Approximate values from a learned model for materials that may not exist:

Calculations on bilayer Hf3S2 with ML-r²SCAN+rVV10 (remark: this method failed a lab check) yield a work of separation of 0.50 J m-2.
With ML-r²SCAN+rVV10, we obtain for bilayer ScPSe4 (remark: this method failed a lab check) a work of separation of 0.25 J m-2.
Calculations on BL CrSbS$_4$ with ML-r²SCAN+rVV10 (remark: this method failed a lab check) yield a work of separation of 0.27 J m-2.
With ML-r²SCAN+rVV10, we obtain for bilayer TaCo2Te2 (remark: this method failed a lab check) a work of separation of 0.38 J m-2.
With ML-r²SCAN+rVV10, we obtain for BL NiF(OH) (remark: this method failed a lab check) a work of separation of 0.71 J m-2.
With ML-r²SCAN+rVV10, we obtain for BL CaPSe$_3$ (remark: this method failed a lab check) a work of separation of 0.21 J m-2.
Calculations on BL TaB$_2$I$_2$ with ML-r²SCAN+rVV10 (remark: this method failed a lab check) yield a work of separation of 0.29 J m-2.
With ML-r²SCAN+rVV10, we obtain for bilayer LiPO2 (remark: this method failed a lab check) a work of separation of 0.26 J m-2.
With ML-r²SCAN+rVV10, we obtain for BL CoPSi (remark: this method failed a lab check) a work of separation of 0.49 J m-2.
With ML-r²SCAN+rVV10, we obtain for BL CoPtSe$_4$ (remark: this method failed a lab check) a work of separation of 0.62 J m-2.
Calculations on BL SnBr$_4$O$_{12}$ with ML-r²SCAN+rVV10 (remark: this method failed a lab check) yield a work of separation of 0.46 J m-2.
Calculations on bilayer Cd(OH)2 with ML-r²SCAN+rVV10 (remark: this method failed a lab check) yield a work of separation of 0.55 J m-2.
Calculations on BL CrCu$_2$Se$_4$ with ML-r²SCAN+rVV10 (remark: this method failed a lab check) yield a work of separation of 0.35 J m-2.
With ML-r²SCAN+rVV10, we obtain for BL ThSe$_3$ (remark: this method failed a lab check) a work of separation of 0.28 J m-2.
With ML-r²SCAN+rVV10, we obtain for BL Sr(OH)$_2$ (remark: this method failed a lab check) a work of separation of 0.48 J m-2.
Calculations on BL MnI$_2$ with ML-r²SCAN+rVV10 (remark: this method failed a lab check) yield a work of separation of 0.20 J m-2.
With ML-r²SCAN+rVV10, we obtain for BL LiBiO$_2$ (remark: this method failed a lab check) a work of separation of 0.35 J m-2.
With ML-r²SCAN+rVV10, we obtain for BL AgTe (remark: this method failed a lab check) a work of separation of 0.37 J m-2.
With ML-r²SCAN+rVV10, we obtain for bilayer ThNBr (remark: this method failed a lab check) a work of separation of 0.37 J m-2.
Calculations on BL Nb$_3$Cl$_8$ with ML-r²SCAN+rVV10 (remark: this method failed a lab check) yield a work of separation of 0.23 J m-2.
With ML-r²SCAN+rVV10, we obtain for bilayer Nb2CuS6 (remark: this method failed a lab check) a work of separation of 0.35 J m-2.
With ML-r²SCAN+rVV10, we obtain for BL TaAl$_2$Te$_3$ (remark: this method failed a lab check) a work of separation of 0.29 J m-2.
Calculations on BL PtI$_4$ with ML-r²SCAN+rVV10 (remark: this method failed a lab check) yield a work of separation of 0.27 J m-2.
With ML-r²SCAN+rVV10, we obtain for bilayer InOI (remark: this method failed a lab check) a work of separation of 0.23 J m-2.